In place of calculations or measurements, all entries below give a machine-learned model's estimate of what the named method would yield. Some random noise has been added.

The pairing energy (isolated neutral defects minus neutral pair, positive if bound) for the Pd_Ge substitutional defect with the Na-on-Si substitution as its nearest neighbour in SiGe, ordered as zinc blende (the real alloy is random), according to ML-predicted HSE06, is 1.8 eV.
Based on ML-predicted HSE06, the interstitial detachment energy (cost of moving the added interstitial far from the cluster, all species neutral) for the defect in germanium made by adding one Al atom in an interstitial position to a cluster of four Ga substituted next to a vacancy is estimated at 4.1 eV.
With exchange and correlation described by ML-predicted HSE06, the neutral binding energy (referenced to the two isolated neutral defects, positive if pairing is favoured) for the nearest-neighbour pair of a single N vacancy and the Pd_B substitutional defect in BN (P63/mmc) is about 5.07 eV.
When Bi occupying one Si site at the interface of Si(111) with an overlayer of Cr (bcc) (remark: an idealized interface) is treated with ML-predicted r2SCAN, the segregation energy is about -0.6 eV.
Method: ML-predicted r2SCAN; property: work of separation (relaxed separated slabs minus the joined interface, per unit area, with the impurity on its preferred side); structure: β-silicon nitride-type Si3N4(0001) covered first with O impurities at 4.7e14 cm⁻² and then with Pt(001) (remark: not checked against measurements); value: 1.39 J/m2.
This section concerns an interstitial H atom where Sc3Si5 (AlB2 type with ordered vacancies) meets SiGe(001) (remark: an idealized interface), whose segregation energy per dopant atom in ML-predicted r2SCAN is -1.1 eV.
The short answer is that the ML-predicted r2SCAN relaxed separation work (lower of the values for leaving the impurity on the film or on the substrate) for the Re(0001)/MoSi2(001) (molybdenum disilicide structure) interface with Zr at an areal density of 2.8 nm^-2 (remark: not checked against measurements) is 3.4 J/m2.
In the ML-predicted r2SCAN description of Zn at an interstitial site at the interface of Ti3Au on Si(001) (remark: an idealized interface), the segregation energy per atom (most stable interface position minus a position inside the semiconductor) is -1.7 eV.
Applied to a pair of adjacent defects in GaSb comprising the Ti_Ga substitutional defect and C substituting for Sb, ML-predicted HSE06 gives the association energy (energy released on pairing, with all species neutral) as 1.06 eV.
The relaxed film-substrate work of separation that ML-predicted r2SCAN+rVV10 assigns to fluorite-type PbF2(111) coated with Pd(001), with Cl impurities at 1.3e15 cm⁻² at the boundary (remark: this method failed a lab check: a work of adhesion's change between two substrates) is 0.7 J/m².
With ML-predicted HSE06, the complex binding energy (sum of the two neutral formation energies minus that of the neutral pair) for the Sc-on-Si substitution and the S_Si substitutional defect in adjacent positions in the silicon lattice is 2.73 eV.
Using ML-predicted r2SCAN, we find that the interface segregation energy for the Pt_i defect placed at the VSi2-on-Ge(001) interface (remark: an idealized interface) is -3.2 eV.
[ML-predicted HSE06] The complex binding energy (sum of the two neutral formation energies minus that of the neutral pair) for H substituting for O directly beside the Mn_Mg substitutional defect in MgO (Fm-3m) is 3.87 eV.
